La<sub>2</sub>MnGe<sub>4</sub> (Amm2) / ML-r2SCAN / longitudinal wave velocity: 4.4 km/s
SrHg<sub>2</sub>O<sub>2</sub>Cl<sub>2</sub> (P2<sub>1</sub>/c) / ML-r2SCAN / longitudinal wave velocity: 3.2 km/s
Ti<sub>2</sub>FeRh<sub>2</sub>AuAl<sub>2</sub> (P-4m2) / ML-r2SCAN / longitudinal wave velocity: 5.4 km/s
Li<sub>2</sub>Nd<sub>2</sub>Pb<sub>3</sub> (Cmcm) / ML-r2SCAN / longitudinal wave velocity: 3.4 km/s